Surrogate-model predictions

{"formula": "fcc Al(111) on top of orthorhombic Pd3S(001)", "xc": "surrogate r²SCAN+rVV10", "interface separation energy [J/m^2]": 3.1}